KLiBaSrH6 (F-43m) by ML-DFT (r2SCAN) → conduction-band effective mass 0.5 m_0
AgSbSe2(11-1) surface (C2/c), from the bulk band edges by ML-DFT (r2SCAN) → ionization potential (IP) 5.0 eV
PdGeO4 (C2/m), substitutional chromium impurity at the palladium site (CrPd) by ML-hybrid DFT (HSE06) (remark: further charges may be stable) → (0/−) charge transition level above the VBM 1.7 eV
MgTe/InAlAs (56.25% In) interface, pseudomorphic on Hg0.0625Cd0.9375Te(001) by ML-HSE06+SOC (remark: this method failed a lab check) → valence band lineup (MgTe measured from In0.5625Al0.4375As) -1.0 eV
CuPd(110) on SiC(11−20) (4H structure) by ML-r²SCAN+rVV10 with HSE06 band edges → n-SBH 1.7 eV
LaSc3N4 (P2/c) by ML-DFT (r2SCAN) → conduction-band effective mass 0.3 m_0
a-SiB0.104C0.667N0.312 (2.285 g/cc) by ML-r²SCAN+rVV10 (remark: a learned potential made the glass) → modulus of elasticity in tension 164 GPa
Si2C2Sb (C2/c), (021) surface by ML-DFT (r2SCAN) → E_surf 1.1 J/m2